Task: estimate the ML-r2SCAN+rVV10 result for CuNd3Po3GeSe3S10 (P-1, #2).
Answer: transverse sound speed 2.0 km/s

Q: What does ML-r2SCAN+U shifted to the HSE06 gap give for NiMg30CaO32 (P4/mmm, #123)?
A: The efficiency of an ideal solar cell 0.5 μm thick by direct absorption is 0 %.